Estimates, from a fitted model

Columns: ML-estimated mean atomic volume [Å³]; ML-estimated thermal conductivity [W/(cm K)]
SmTiSn is 24.2, 0.050
CeBi5IO11 is 16.40, 0.0091
BaDy2CaO5 is 15.38, 0.0154
LaVZn3SiN6 is 12.20, 0.0318
AlH5Cs2F4 is 15.82, 0.0092
AsCd3 is 23.4, 0.0433
Rb6Mg9GaAs3P6 is 26.2, 0.0217
Zr5Sn3N is 19.53, 0.078
Ba4In2N4O is 20.4, 0.0154
Sr3Ge3Mo2O12 is 13.65, 0.0318
Sr2Ni2Sb2O is 21.9, 0.101
C10H6Br2CuI4P2 (space group P-1) is 18.92, 0.0215
BiC3MnS3 is 20.8, 0.0225
AsCuSe4C4Cl6 is 23.4, 0.0120
CaSe2Sb4H6O16 (space group C2/c) is 11.86, 0.0184
Ag3P is 17.45, 0.263